Output of a DFT surrogate for possibly hypothetical materials:

Calculations on the (10-1) surface of LiSr3Y3Hf5O18 (space group P21/m) with ML-r²SCAN yield an ionization energy of 5.40 eV.
With ML-r²SCAN+rVV10, we obtain for the (210) surface of cubic BiCs₃Te₃ (space group P2₁3) an ionization energy of 3.69 eV.